ML-DFT-r2SCAN gives a (1 0 0)-oriented surface of Lu2PtIn (Fm-3m) a work function of 3.8 eV.

ML-r²SCAN+rVV10 gives 2L-InCl (remark: this method failed a lab check) a work of adhesion (Wad) of 0.34 J/m2.

ML-r²SCAN+rVV10 gives Se11H7PaFN3O (Cc) an estimated Eg of 1.6 eV.

ML-DFT-r2SCAN predicts that Hf3Nb3Cu2 (R32) has an intraband plasma frequency of 3.5 eV.